Surrogate-model predictions

At the estimated r²SCAN+rVV10 level, a Pt2Si3(0001) [P63/mmc]/NiSi(001) [Pnma] stack shows an ideal work of separation of 2.51 J/m2. According to estimated r²SCAN+rVV10, a PrN(100) [Fm-3m]/Bi2Sn2O7(110) [Fd-3m] stack has an ideal work of separation of 1.23 J/m2. At the estimated r²SCAN+rVV10 level, a Ti2AlC(0001) [P63/mmc]/AgBr(111) [Fm-3m] stack (remark: this method failed a lab check: work of separation) shows an ideal work of separation of 2.74 J/m2. According to estimated r²SCAN+rVV10, an AgIn5Se8(001) [P-42m]/BaZnF4(110) [Cmc21] stack has an ideal work of separation of 0.31 J/m2.